{"formula": "hexagonal Zr5AlPb3", "sg": "P63/mcm, #193", "xc": "ML-DFT-r2SCAN", "Drude plasma energy ħΩ_p [eV]": 2.58}
{"formula": "tetragonal BaMnNiAs2", "sg": "I-4m2, #119", "xc": "ML-DFT-r2SCAN", "Drude plasma energy ħΩ_p [eV]": 2.78}
{"formula": "orthorhombic CaFe12B6", "sg": "Cmmm, #65", "xc": "ML-DFT-r2SCAN", "Drude plasma energy ħΩ_p [eV]": 3.11}
{"formula": "rhombohedral Pd2AuZn", "sg": "R-3m, #166", "xc": "ML-DFT-r2SCAN", "Drude plasma energy ħΩ_p [eV]": 6.45}
{"formula": "tetragonal Ti2CoIr2ZnAl2", "sg": "P-4m2, #115", "xc": "ML-DFT-r2SCAN", "Drude plasma energy ħΩ_p [eV]": 2.74}
{"formula": "tetragonal La7Zn9Co3Sn5Sb12", "sg": "P-4m2, #115", "xc": "ML-DFT-r2SCAN", "Drude plasma energy ħΩ_p [eV]": 2.63}
{"formula": "hexagonal Y5NiPb3", "sg": "P63/mcm, #193", "xc": "ML-DFT-r2SCAN", "Drude plasma energy ħΩ_p [eV]": 2.05}
{"formula": "monoclinic La2FeGe", "sg": "P21/m, #11", "xc": "ML-DFT-r2SCAN", "Drude plasma energy ħΩ_p [eV]": 1.55}
{"formula": "Y4Co4In", "sg": "C2/m", "xc": "ML-DFT-r2SCAN", "Drude plasma energy ħΩ_p [eV]": 1.84}
{"formula": "hexagonal Rh2NbMo2", "sg": "P-62m, #189", "xc": "ML-DFT-r2SCAN", "Drude plasma energy ħΩ_p [eV]": 5.16}
{"formula": "monoclinic Sr2Pt2Si2C", "sg": "C2/m, #12", "xc": "ML-DFT-r2SCAN", "Drude plasma energy ħΩ_p [eV]": 3.58}
{"formula": "rhombohedral Ca3Cu8Zn", "sg": "R3m, #160", "xc": "ML-DFT-r2SCAN", "Drude plasma energy ħΩ_p [eV]": 4.26}